Estimated by a model fitted to DFT

ordered Hf0.5Zr0.5O2 in Pc, W atom occupying a Zr lattice site paired with a C atom occupying a Zr lattice site, modeled as an ordered alloy by estimated HSE06 → binding energy ((C(Zr)-W(Zr))[+] from C(Zr)[0] + W(Zr)[+], energy released on pairing) 0.72 eV
o-hafnia in Pca21, Se atom occupying an O lattice site paired with a N atom occupying an O lattice site by ML-predicted HSE06 → binding energy (neutral defects, energy released on pairing) 0.43 eV